We used a machine-learned model to estimate what the named method would give for every value below; these are not calculations or measurements. Some random noise has been added.

The ML-predicted r²SCAN+rVV10 interfacial work of separation (both surfaces relaxed, impurity retained by the one that binds it more strongly) for Sn(100) on CoSi2(111) with F at a coverage of 0.92 ML between them (remark: this method has passed no lab check, and failed one on pairs that react) is 0.4 J m-2.
In this work, the relaxed work of separation (cost per unit area of detaching the film, with the impurity on the more favourable face) for Cr(110)/NaTaO3(001) with 4.7e14 N atoms per square centimetre between film and substrate (remark: not checked against measurements) at the ML-predicted r2SCAN meta-GGA level is 1.4 J m-2.
The ML-predicted r2SCAN meta-GGA functional places the work of separation (relaxed, with the impurity staying on whichever surface gives the lower energy) for Ru(0001)/YF3(001) with a sheet density of 8.0e14 C atoms per cm² between film and substrate (remark: not checked against measurements) at 0.1 J m-2.
ML-predicted r2SCAN meta-GGA predicts the work of adhesion (energy per area to part the interface into relaxed surfaces, leaving the impurity where the energy is lower) for NiAl(110) on Ti2N(110) with a sheet density of 9.5e14 H atoms per cm² between them (remark: not checked against measurements) to be 1.28 J m-2.
Checked the ML-predicted r²SCAN+rVV10 impurity-modified work of separation for an interface holding Cl at 4.1 atoms per nm² between Cu(111) and B-terminated Mo2B(001) (remark: this method has passed no lab check, and failed one on pairs that react) and got about 1.3 J m-2.
As for Al3Sc(111)/C54-type TiSi2(111) with N at a coverage of 2/3 ML between film and substrate (remark: not checked against measurements), the separation energy per unit area (after relaxation, impurity kept on the side that minimizes the energy) with ML-predicted r2SCAN meta-GGA comes out at about 1.3 J m-2.
Note that the ML-predicted r²SCAN+rVV10 relaxed separation energy per unit area for Mo(110) on rutile-type SiO2(100) with S impurities at 7.5e14 cm⁻² trapped beneath the film (remark: this method failed a lab check: a work of adhesion's change between two substrates) is about 0.41 J m-2.
For Nb(110) deposited over Mn impurities at 2.3e14 cm⁻² on Ta2C(01-11) (remark: this method has passed no lab check, and failed one on pairs that react), we find the ML-predicted r²SCAN+rVV10 relaxed work of separation (impurity left on the energetically preferred surface) to be 4.05 J m-2.
Density functional theory with ML-predicted r2SCAN meta-GGA puts the relaxed adhesion energy (work per area to split the interface, minimized over which surface keeps the impurity) for K(110) on TaN-terminated tungsten carbide-type TaN(10-11) with an amount of B equivalent to 1.83 ML between them (remark: not checked against measurements) at about 1.2 J m-2.
[ML-predicted r2SCAN meta-GGA] The work of separation for a film of Cd(0001) on Ti2N(110) with 2.4e14 F atoms per square centimetre at the interface (remark: not checked against measurements) is about 1.1 J m-2.
Within the ML-predicted r²SCAN+rVV10 approximation, the relaxed interfacial work of separation for Os(0001) in contact with ε-TaN-type TaN(10-11) across an interface containing 6.3 Cl atoms per square nanometre (remark: this method has passed no lab check, and failed one on pairs that react) takes the value 0.6 J m-2.
The ML-predicted r²SCAN+rVV10 functional places the work of separation (relaxed, with the impurity staying on whichever surface gives the lower energy) for the Au(111)-on-Y2SiO5(-111) interface carrying N at 1/4 monolayer coverage (remark: this method failed a lab check: a work of adhesion's change between two substrates) at about 0.4 J m-2.
For Pt(001) on LiCl(001) with 11.6 atoms/nm² of C between them (remark: not checked against measurements), ML-predicted r2SCAN meta-GGA gives the relaxed work of adhesion as 0.09 J m-2.
ML-predicted r²SCAN+rVV10 impurity-modified work of separation for the Ir(001)/NaF(001) interface with S impurities at 1.2e15 cm⁻² (remark: this method failed a lab check: a work of adhesion's change between two substrates): 0.3 J m-2.
In ML-predicted r2SCAN meta-GGA, the relaxed separation work associated with the Ir(111)/B-terminated TiB2(0001) stack with a sheet density of 7.2e14 H atoms per cm² between the layers (remark: not checked against measurements) is 1.76 J m-2.
